Surrogate-model predictions

According to estimated hybrid DFT (HSE06), diffusion of the Cu_Ga-V_Ga complex in β-gallium(III) oxide (q=-4) has a migration barrier of 1.93 eV. At the ML-hybrid DFT (HSE06) level, S migration by the vacancy mechanism in SiC (P63mc) (4H, on C's site, paired with a vacancy of C, charge +2) shows a migration barrier of 4.7 eV.